Surrogate-model predictions

With surrogate r²SCAN+rVV10, we obtain for a face-centered cubic Rh (100)/tetragonal SnO2 (100) stack (remark: this method failed a lab check: work of separation) a separation work of 2.05 J m⁻².

Calculations on a body-centered cubic W (111)/tetragonal Hf3Ge2 (111) stack with surrogate r²SCAN+rVV10 yield a separation work of 4.34 J m⁻².

With surrogate r²SCAN+rVV10, we obtain for a tetragonal BiOI (001)/tetragonal Ca2ZnN2 (001) stack a separation work of 0.41 J m⁻².

Calculations on a cubic Ba3SnO (110)/cubic YIr2 (110) stack with surrogate r²SCAN+rVV10 yield a separation work of 1.87 J m⁻².

Calculations on an orthorhombic Na2S5 (110)/cubic SiGe (110) stack with surrogate r²SCAN+rVV10 yield a separation work of 1.09 J m⁻².

With surrogate r²SCAN+rVV10, we obtain for a cubic MgAg (110)/CsCl-type YAg (111) stack a separation work of 2.06 J m⁻².

Calculations on Pm-3m LiTl(100) on Im-3m Nb(111) with surrogate r²SCAN+rVV10 yield a separation work of 2.31 J m⁻².

With surrogate r²SCAN+rVV10, we obtain for a tetragonal BaSe3 (001)/β-Li3Sb (100) stack a separation work of 0.98 J m⁻².

Calculations on an antifluorite Ir2P (100)/orthorhombic ScGe (010) stack with surrogate r²SCAN+rVV10 yield a separation work of 4.76 J m⁻².

With surrogate r²SCAN+rVV10, we obtain for the AgMg (110)/Sr-terminated SrVO3 (001) (cubic perovskite type) interface (remark: this method has passed no lab check, and failed one on pairs that react) an ideal work of separation (W_sep) of 0.98 J m⁻².

With surrogate r²SCAN+rVV10, we obtain for a 3C-Ag (111)/cubic CdS (110) stack (remark: this method failed a lab check: work of separation) a separation work of 0.9 J m⁻².

With surrogate r²SCAN+rVV10, we obtain for P63/mmc V2AlC(10-10) on Pm-3m HoHg(100) a separation work of 2.55 J m⁻².

Calculations on a hexagonal close-packed Os (10-10)/orthorhombic Sr2Sn (001) stack with surrogate r²SCAN+rVV10 (remark: this method failed a lab check: work of separation) yield a separation work of 2.53 J m⁻².

With surrogate r²SCAN+rVV10, we obtain for P63/mmc Mo2GaC(0001) on P-3m1 HfS2(0001) (remark: this method failed a lab check: work of separation) a separation work of 1.98 J m⁻².

With surrogate r²SCAN+rVV10, we obtain for I-42m Cu2HgGeS4(110) on P63/mmc LiO(10-10) a separation work of 0.29 J m⁻².

Calculations on a cubic SrS (100)/orthorhombic PdP2O6 (010) stack with surrogate r²SCAN+rVV10 yield a separation work of 0.71 J m⁻².